A fitted model's guesses (not first-principles results)

Task: estimate the ML-r2SCAN result for intermetallic MnAl5 (P-62m, No. 189).
Answer: ΔEf -0.1 eV/atom

Task: estimate the ML-DD-RSH-CAM result for In on Mg's site in Mg4O3Se (Pmn21) (remark: further charges may be stable).
Answer: (0/-) CTL above the VBM 4.8 eV

Q: What does ML-RPBE give for the (11-28) face of La2PtGe2 (lanthanum platinum germanide) (P63/mmc, No. 194)?
A: The O adsorption energy (RPBE) is -1.9 eV.

Q: What does ML-DD-RSH-CAM give for interstitial Tl in ScTl2InF12 (C2/m) (remark: further charges may be stable)?
A: The (+/0) CTL above the VBM is 6.7 eV.

Task: estimate the ML-HSE06 + SOC result for the In0.8125Ga0.1875As0.0625P0.9375/InxGa1−xAs (x = 0.625) interface, coherently strained to (001)-oriented InP (remark: this method failed a lab check).
Answer: conduction band lineup (second layer measured from the first layer) -0.4 eV

Task: estimate the ML-r2SCAN result for the (1 1 0) face of BeAl2GeSb4 (I-42m, No. 121).
Answer: surface energy per unit area 0.7 J/m2

Task: estimate the ML-r2SCAN+rVV10 result for amorphous bismuth(III) oxide (remark: a learned potential made the glass).
Answer: ΔE_form -1.3 eV/atom

Q: What does ML-r2SCAN+rVV10 give for V2S (2L) (remark: this method failed a lab check)?
A: The work of separation is 0.52 J/m2.

Q: What does ML-HSE06 + SOC give for the InAs1−xPx (x = 0.125)/InxGa1−xSb (x = 0.3125) interface, coherently strained to (001)-oriented MgSe (remark: this method failed a lab check)?
A: The valence band lineup (first layer measured from the second layer) is -0.8 eV.

Q: What does ML-r2SCAN give for the (0 1 0) face of Mg2Pb(TeO3)2 (P-1, No. 2)?
A: The ionization potential is 5.5 eV.

Task: estimate the ML model of a dielectric-dependent hybrid + SOC result for β-Al0.5In0.5GaO3/β-Al0.75In0.25GaO3 on β-Al0.75In0.5Ga0.75O3(−201) (remark: this method failed a lab check).
Answer: valence band lineup (first layer measured from the second layer) 0.3 eV

Q: What does ML-r2SCAN+rVV10 give for the (10-11) face of AcMg3P3 (actinium magnesium phosphide) (R-3, No. 148)?
A: The surface energy per unit area is 0.8 J/m2.

Q: What does ML-r2SCAN give for CaNi2AsN (Cmcm, No. 63)?
A: The ΔEf is -0.6 eV/atom.

Q: What does ML-r2SCAN+rVV10 with HSE06 band edges give for ZnS(100) (F-43m)/GeO2(110) (P42/mnm)?
A: The valence band lineup (film measured from the substrate) is 2.3 eV.

Q: What does an ML model of a learned potential give for amorphous Ga8Si17As12Se63?
A: The mass density (ρ) is 3.7 g/cm³.

Task: estimate the ML-r2SCAN+rVV10 result for Cs2NaAcBr6 (cesium sodium actinium bromide) (P21/c, No. 14).
Answer: ΔEf -2.1 eV/atom